Estimated by a model fitted to DFT

film of hexagonal PtSb(10-10) on hexagonal LaSeF(10-14)
functional: surrogate r²SCAN+rVV10
remark: this method failed a lab check: work of separation
work of separation: 0.64 J m-2

F-43m AgI(110) on Pnma LaInO3(100)
functional: surrogate r²SCAN+rVV10
work of separation: 0.5 J m-2

film of tetragonal YSi2(001) on tetragonal Hf3Ge2(111)
functional: surrogate r²SCAN+rVV10
work of separation: 2.97 J m-2

film of WC-type MoP(10-10) on fcc Pt(111)
functional: surrogate r²SCAN+rVV10
work of separation: 3.97 J m-2

R-3m Bi4Se3(0001) on Cmcm NiB(111)
functional: surrogate r²SCAN+rVV10
work of separation: 0.84 J m-2

film of L10 NbIr(101) on rhombohedral KNdTe2(10-14)
functional: surrogate r²SCAN+rVV10
remark: this method failed a lab check: work of separation
work of separation: 1.49 J m-2

film of cubic Mo3Ga(111) on bcc Nb(100)
functional: surrogate r²SCAN+rVV10
work of separation: 4.77 J m-2

film of trigonal TiTe2(0001) on wurtzite-stannite Cu2MgSiSe4(010)
functional: surrogate r²SCAN+rVV10
remark: this method failed a lab check: work of separation
work of separation: 0.33 J m-2

film of cubic TmMg(100) on tetragonal HfO2(100)
functional: surrogate r²SCAN+rVV10
remark: this method failed a lab check: work of separation
work of separation: 1.99 J m-2

film of trigonal MgCl2(0001) on trigonal BiPO4(10-10)
functional: surrogate r²SCAN+rVV10
work of separation: 0.15 J m-2

film of cubic TiN(100) on NaCl-type HoS(100)
functional: surrogate r²SCAN+rVV10
work of separation: 1.21 J m-2

film of cubic V3Ge(100) on rock-salt TbAs(100)
functional: surrogate r²SCAN+rVV10
work of separation: 2.17 J m-2